RbTlWS4 (P21/m); ML-r2SCAN+rVV10; shear modulus 7.6 GPa